# Predictions of a model fitted to DFT (not simulated directly)

Formula, Symmetry, Theory, ε_∞
sodium chromium thorium oxide NaCr₂ThO₈, "I-4m2, tetragonal", ML-HSE06, 3.72